Estimates from a network trained on simulations for possibly hypothetical materials.

ML-RPBE gives Mo₆P₅Te₂(011̄8) surface (R3m, No. 160) a H adsorption energy (RPBE) of -0.32 eV.
ML-RPBE predicts that NbPd₃Te(001) surface (Amm2, No. 38) has a H adsorption energy (RPBE) of -0.12 eV.
ML-DFT (r2SCAN) predicts that Ta₂GaO₄(100) surface (Fd3̄m, No. 227) has an E_ads(H) from r2SCAN of -0.61 eV.
ML-BEEF-vdW, on RPBE's structures predicts that Ag₃Zn(102) surface (P4/mmm, No. 123) has a ΔE_ads of H* (DFT, BEEF-vdW) of 0.28 eV.